Surrogate-model predictions

According to ML-r²SCAN+rVV10, trigonal GeO2 (10-11) deposited on Cs2ZrCl6 (100) has a work per unit area to separate the interface into two free surfaces of 0.29 J/m².

According to ML-r²SCAN+rVV10, ZrTe (10-10) deposited on MoN (10-10) has a work per unit area to separate the interface into two free surfaces of 0.77 J/m².